| formula | symmetry | method | remark | result |
|---|---|---|---|---|
| As0.46Sb0.14Se0.4 glass | - | ML-r2SCAN+D3 | a learned potential made the glass | predicted gap without tail states 1.44 eV |
| β-AlGaO3/β-Al1.5Ga0.5O3 heterojunction, strained to β-Ga2O3 (001) | - | an ML model of a dielectric-dependent hybrid with spin–orbit coupling | this method failed a lab check | electron barrier from the first layer into the second 0.37 eV |
| trigonal Na39Cd9CuGeTe4Au2 | P3, trigonal | ML-r2SCAN | - | plasma frequency 2.33 eV |
| Y5RuAu4 | P3221 | ML-r2SCAN | - | predicted band gap 0.00 eV |
| triclinic ordered InSiSbSe3.75S1.25 | P-1, triclinic | ML-HSE06 | - | predicted band gap 2.13 eV |
| rhombohedral Rh15Ga2 (11-20) surface | R-3, rhombohedral | ML-r2SCAN | - | surface energy 2.34 J/m² |
| monoclinic CsRbMnBr6 | P2_1/c, monoclinic | ML-HSE06 | - | predicted band gap 0.89 eV |
| orthorhombic RuGa2 (010) with a bcc Ta (110) overlayer | - | ML-r2SCAN+rVV10 with HSE06 band edges | this method failed a lab check | electron barrier 0.73 eV |